These calculated values have been blurred a little, so none is exact

- 4H-silicon carbide, pair made of As substituting for Si and a C-site vacancy: approximate HSE06 binding energy Eb (Fermi level at the valence band maximum, isolated defects minus complex) -0.47 eV
- HfO2 (Pca21), Al on Hf's site next to La on Hf's site: approximate HSE06 binding energy Eb (Al_Hf^-1 + La_Hf^-1 -> (Al_Hf–La_Hf)^-2, isolated defects minus complex) 0.11 eV